These calculated values have been blurred a little, so none is exact

Task: estimate the approximate HSE06 result for C on Al's site next to Cl on O's site in corundum (Al2O3) (remark: C_Al–Cl_O(-2) can rearrange into a lower defect; C_Al–Cl_O(-2) has rearranged away from the named sites; C_Al–Cl_O can rearrange into a lower defect).
Answer: transition level for 0/-2 relative to the VBM 5.34 eV

Task: estimate the approximate HSE06 result for the N_i defect as a nearest neighbour of H at an interstitial site in wurtzite AlN in P63mc.
Answer: binding energy at E_F = mid-gap 2.52 eV

Q: What does approximate r2SCAN give for the Mg_Ti-V_Ti pair in TiSi2 in Fddd (C54) (remark: 2 of the search's elastic bands or relaxations gave no result, which could hide a lower path)?
A: The diffusion barrier (in all three dimensions) is 4.08 eV.

Task: estimate the approximate HSE06 result for O atom at an interstitial site [0] in WSe2 in P63/mmc (bulk 2H).
Answer: long-range migration barrier (within the (0 0 1) plane) 1.84 eV

Q: What does approximate HSE06 give for the +1 state of interstitial Cu atoms in wurtzite BeO?
A: The activation energy for migration (within the (0 0 1) plane) is 0.1 eV.

Q: What does approximate HSE06 give for H at an interstitial site next to a vacancy left by a missing Ga atom in α-GaN?
A: The (0/-1) level measured from the valence band maximum is 1.39 eV.

Q: What does approximate HSE06 give for Sn occupying one Ga site in the first coordination shell of a vacancy on the O sublattice in InGaZnO4 in P2/m (an ordered alloy)?
A: The stabilization energy of the pair in Sn_Ga(+1) + v_O(+2) → Sn_Ga–v_O(+3) is -1.62 eV.

Q: What does approximate HSE06 give for the nearest-neighbour pair of a single P atom replacing Si and one F atom in an interstitial position in 4H-SiC?
A: The binding energy (positive if they attract) (P_Si(+1) + F_i(-1) → P_Si–F_i(0)) is 0.38 eV.